Estimated by a model fitted to DFT

CdTe in F-43m, Ru migration by the interstitial mechanism, zinc-blende, charge +2; ML-estimated HSE; migration barrier 0.92 eV